Machine-learning estimates, not calculations

crystal; functional; remark; W_sep [J/m^2]
Pm-3m Ni3Si(111) on Cmcm Ca3VN3(010); ML-predicted r²SCAN+rVV10; this method failed a lab check: work of separation; 1.37
TiIr3(110)/YMg(110) interface; ML-predicted r²SCAN+rVV10; -; 4.69
Nb(110) deposited on SnO2-terminated cubic perovskite-type BaSnO3(001); ML-predicted r²SCAN+rVV10; this method failed a lab check: a work of adhesion's change between two substrates; 3.46
P-6m2 TaN(10-10) on I4/mmm Ca4P2O(001); ML-predicted r²SCAN+rVV10; this method failed a lab check: work of separation; 1.43
VN(100)/SrTiN2(001) interface; ML-predicted r²SCAN+rVV10; this method failed a lab check: work of separation; 0.9
I4/mcm Ir3Si(001) on Pm-3m NbRh3(100); ML-predicted r²SCAN+rVV10; -; 7.16
ZrNi3(10-10)/IrO2(100) interface; ML-predicted r²SCAN+rVV10; -; 4.61
Ag(100)/Cu2ZnGeS4(001) interface; ML-predicted r²SCAN+rVV10; this method failed a lab check: work of separation; 0.91
Pt3Sn(111) on TiC(110) (rock salt structure); ML-predicted r²SCAN+rVV10; this method has passed no lab check, and failed one on pairs that react; 3.82
Er2O2Se(01-11)/Rb2HgO2(001) interface; ML-predicted r²SCAN+rVV10; -; 0.26
HfGe2(021)/TlCl(110) interface; ML-predicted r²SCAN+rVV10; this method failed a lab check: work of separation; 0.51
LuRh2(100)/Si(100) interface; ML-predicted r²SCAN+rVV10; this method failed a lab check: work of separation; 4.73